Estimates, from a fitted model

ML-estimated bandgap [electron volts]:
Sr2MnAg2(SeO)2 = 1.3
NiS0.02Se0.98 = 0.15
orthorhombic Sc0.57Mn0.43SiN2 (Pna21, No. 33) = 2.8
CsHf0.93W1.07O6 = 3.6
CsRb2NdCl6 = 6.3
Ni2GeH2O5 = 3.6
K2CdSe2N6 = 3.3
NiGa2Cl7.7Br0.3 = 3.6
LiNb0.96In0.01Mo0.04O3 (R3c) = 3.6
trigonal As2CuO6 (P-31m, No. 162) = 2.6
Cd3Cu6Si2Te3O22 = 2.6
Ta6PSb3O25 = 4.0
Cd0.2Zn0.8GeP2 = 2.0
BaS0.4Se0.6 = 3.4
trigonal K2PtSn2 (P-3m1, No. 164) = 0.48
cubic In1.9Sn0.1O3 (Ia-3, No. 206) = 3.5